ML-r2SCAN meta-GGA gives amorphous SiO2/HfO2 with an oxide layer of 50% Tc and 50% Y, at 3.6×10¹⁴ cations/cm² (remark: a learned potential made the glass; this method failed a lab check; the HfO2 is largely crystalline) a ΔVt of -0.296 V.
ML-r2SCAN meta-GGA gives SiO₂/HfO₂ (amorphous, oxide dipole layer with Mo/V = 50/50) (remark: a learned potential made the glass; this method failed a lab check; the HfO2 is largely crystalline) a ΔVt of -0.246 V.
ML-r2SCAN meta-GGA gives SiO₂/HfO₂ (amorphous, oxide dipole layer with Pm/Sc = 75/25) (remark: a learned potential made the glass; this method failed a lab check; the HfO2 is largely crystalline) a ΔVt of -0.469 V.
ML-r2SCAN meta-GGA gives amorphous SiO2/HfO2 with an oxide layer of 75% Ga and 25% Gd (remark: a learned potential made the glass; this method failed a lab check; the HfO2 is largely crystalline) a ΔVt of -0.056 V.
ML-r2SCAN meta-GGA predicts that SiO₂/HfO₂ (amorphous, oxide dipole layer with Al/Ra = 75/25) (remark: a learned potential made the glass; this method failed a lab check; the HfO2 is largely crystalline) has a ΔVt of -0.332 V.
ML-r2SCAN meta-GGA gives an amorphous SiO₂/HfO₂ stack with an oxide layer whose cations are 50% strontium and 50% radium at a combined areal density of 3.6×10¹⁴ cm⁻² (remark: a learned potential made the glass; this method failed a lab check; the HfO2 is largely crystalline) a ΔVt of -1.192 V.
ML-r2SCAN meta-GGA predicts that SiO₂/HfO₂ (amorphous, oxide dipole layer with Ag/Dy = 50/50) (remark: a learned potential made the glass; this method failed a lab check; the HfO2 is largely crystalline) has a ΔVt of -0.835 V.
ML-r2SCAN meta-GGA gives SiO₂/HfO₂ (amorphous, oxide dipole layer with Ta/Lu = 75/25) (remark: a learned potential made the glass; this method failed a lab check; the HfO2 is largely crystalline) a ΔVt of -0.084 V.
ML-r2SCAN meta-GGA predicts that SiO₂/HfO₂ (amorphous, oxide dipole layer with Ga/Cs = 75/25) (remark: a learned potential made the glass; this method failed a lab check; the HfO2 is largely crystalline) has a ΔVt of -0.537 V.
ML-r2SCAN meta-GGA gives SiO₂/HfO₂ (amorphous, oxide dipole layer with Ho/Pr = 75/25) (remark: a learned potential made the glass; this method failed a lab check; the HfO2 is largely crystalline) a ΔVt of -0.417 V.
ML-r2SCAN meta-GGA gives SiO₂/HfO₂ (amorphous, oxide dipole layer with In/W = 75/25) (remark: a learned potential made the glass; this method failed a lab check; the HfO2 is largely crystalline) a ΔVt of -0.166 V.
ML-r2SCAN meta-GGA gives amorphous SiO2/HfO2 with an oxide layer of 50% In and 50% Ti (remark: a learned potential made the glass; this method failed a lab check; the HfO2 is largely crystalline) a ΔVt of -0.092 V.
ML-r2SCAN meta-GGA predicts that SiO₂/HfO₂ (amorphous, oxide dipole layer with Mo/Tl = 75/25) (remark: a learned potential made the glass; this method failed a lab check; the HfO2 is largely crystalline) has a ΔVt of -0.574 V.
ML-r2SCAN meta-GGA gives the a-SiO₂/a-HfO₂ interface with TmO_x interlayer (Tm dose 3.6×10¹⁴ cm⁻²) (remark: a learned potential made the glass; this method failed a lab check; the HfO2 is largely crystalline) a ΔVt of -0.244 V.
ML-r2SCAN meta-GGA gives SiO₂/HfO₂ (amorphous, oxide dipole layer with Te/Pa = 50/50) (remark: a learned potential made the glass; this method failed a lab check; the HfO2 is largely crystalline) a ΔVt of -0.568 V.
ML-r2SCAN meta-GGA predicts that SiO₂/HfO₂ (amorphous, oxide dipole layer with Cs/Zr = 50/50) (remark: a learned potential made the glass; this method failed a lab check; the HfO2 is largely crystalline) has a ΔVt of -1.140 V.
ML-r2SCAN meta-GGA gives SiO₂/HfO₂ (amorphous, oxide dipole layer with La/Nd = 75/25) (remark: a learned potential made the glass; this method failed a lab check; the HfO2 is largely crystalline) a ΔVt of -0.631 V.
ML-r2SCAN meta-GGA predicts that amorphous SiO2/HfO2 with an oxide layer of 75% Nb and 25% Ho (remark: a learned potential made the glass; this method failed a lab check; the HfO2 is largely crystalline) has a ΔVt of -0.146 V.
ML-r2SCAN meta-GGA gives SiO₂/HfO₂ (amorphous, oxide dipole layer with Ta/Li = 75/25) (remark: a learned potential made the glass; this method failed a lab check; the HfO2 is largely crystalline) a ΔVt of -0.488 V.
ML-r2SCAN meta-GGA gives an amorphous SiO₂/HfO₂ stack with an oxide layer whose cations are 50% indium and 50% lutetium at a combined areal density of 3.6×10¹⁴ cm⁻² (remark: a learned potential made the glass; this method failed a lab check; the HfO2 is largely crystalline) a ΔVt of -0.171 V.
ML-r2SCAN meta-GGA gives an amorphous SiO₂/HfO₂ stack with an oxide layer whose cations are 50% samarium and 50% tantalum at a combined areal density of 10.9×10¹⁴ cm⁻² (remark: a learned potential made the glass; this method failed a lab check; the HfO2 is largely crystalline) a ΔVt of -0.246 V.
ML-r2SCAN meta-GGA predicts that SiO₂/HfO₂ (amorphous, oxide dipole layer with Sr/Sm = 75/25) (remark: a learned potential made the glass; this method failed a lab check; the HfO2 is largely crystalline) has a ΔVt of -1.026 V.
ML-r2SCAN meta-GGA gives SiO₂/HfO₂ (amorphous, oxide dipole layer with Rb/Sc = 75/25) (remark: a learned potential made the glass; this method failed a lab check; the HfO2 is largely crystalline) a ΔVt of -1.669 V.
ML-r2SCAN meta-GGA predicts that SiO₂/HfO₂ (amorphous, oxide dipole layer with Eu/Ca = 75/25) (remark: a learned potential made the glass; this method failed a lab check; the HfO2 is largely crystalline) has a ΔVt of -0.537 V.
ML-r2SCAN meta-GGA gives SiO₂/HfO₂ (amorphous, oxide dipole layer with Tl/Al = 75/25) (remark: a learned potential made the glass; this method failed a lab check; the HfO2 is largely crystalline) a ΔVt of -1.035 V.
ML-r2SCAN meta-GGA predicts that SiO₂/HfO₂ (amorphous, oxide dipole layer with Ge/Nb = 75/25) (remark: a learned potential made the glass; this method failed a lab check; the HfO2 is largely crystalline) has a ΔVt of -0.105 V.
ML-r2SCAN meta-GGA predicts that SiO₂/HfO₂ (amorphous, oxide dipole layer with Lu/Sc = 75/25) (remark: a learned potential made the glass; this method failed a lab check; the HfO2 is largely crystalline) has a ΔVt of -0.216 V.
ML-r2SCAN meta-GGA predicts that SiO₂/HfO₂ (amorphous, oxide dipole layer with Pm/La = 75/25) (remark: a learned potential made the glass; this method failed a lab check; the HfO2 is largely crystalline) has a ΔVt of -0.580 V.
ML-r2SCAN meta-GGA predicts that amorphous SiO2/HfO2 with an oxide layer of 75% Ho and 25% Y (remark: a learned potential made the glass; this method failed a lab check; the HfO2 is largely crystalline) has a ΔVt of -0.352 V.
ML-r2SCAN meta-GGA gives SiO₂/HfO₂ (amorphous, oxide dipole layer with In/Pa = 75/25) (remark: a learned potential made the glass; this method failed a lab check; the HfO2 is largely crystalline) a ΔVt of -0.115 V.
ML-r2SCAN meta-GGA predicts that SiO₂/HfO₂ (amorphous, oxide dipole layer with Ba/Ge = 50/50) (remark: a learned potential made the glass; this method failed a lab check; the HfO2 is largely crystalline) has a ΔVt of -0.804 V.
ML-r2SCAN meta-GGA predicts that amorphous SiO2/HfO2 with an oxide layer of 50% Cs and 50% Ti (remark: a learned potential made the glass; this method failed a lab check; the HfO2 is largely crystalline) has a ΔVt of -1.132 V.